Neural-network predictions for possibly hypothetical materials

[ML-r2SCAN] Ti10GeRhC4 [Imm2]: ħω_p (r²SCAN) = 2.0 eV
[ML-r2SCAN+rVV10] Ni(111)/SnO2-terminated BaSnO₃(001) (remark: this method failed a lab check): separation work = 2.0 J/m2
[ML-r2SCAN] Rb₅BiMo₄O₁₆ [P3, no. 143]: electron effective mass m* = 8 m0
[ML-r2SCAN] Ti₃In₃AuO₁₁(011) surface [F222, no. 22]: ionization energy = 5.9 eV
[an ML model of a dielectric-dependent hybrid+SOC] interface of CaZr₀.₇₅Sn₀.₂₅O₃ with Ba₀.₅Pb₀.₅TiO₃, pseudomorphic on SrTiO₃(001) (remark: this method failed a lab check): Ec(Ba₀.₅Pb₀.₅TiO₃) - Ec(CaZr₀.₇₅Sn₀.₂₅O₃) = -2.6 eV
[ML-HSE06+SOC] interface of GaN with AlAs, pseudomorphic on AlN(0001) (remark: this method failed a lab check): Ec(AlAs) - Ec(GaN) = 0.0 eV
[ML-r2SCAN+rVV10] GaSbS₃ [P2₁/c, no. 14]: E_form = -0.5 eV per atom
[ML-r2SCAN+rVV10] Ge₁₂Sb₂₅Se₆₃ glass (remark: a learned potential made the glass): modulus of elasticity in tension = 17 GPa
[ML-r2SCAN] FeGaOSe [Cm, no. 8]: E_form = -0.9 eV per atom
[ML-r2SCAN] Na₂CaPaF₈ [I-4m2, no. 119]: predicted energy gap = 1.1 eV
[ML-r2SCAN+rVV10] Na₂Gd₂ZnI₅Cl₅ [P-42m, no. 111]: isotopically pure average lattice thermal conductivity at 300 K (r2SCAN, BTE) = 0.5 W/(m·K)
[ML-r2SCAN] Y₄Bi₂N(112) surface [I4/mmm, no. 139]: vacuum work function = 3.2 eV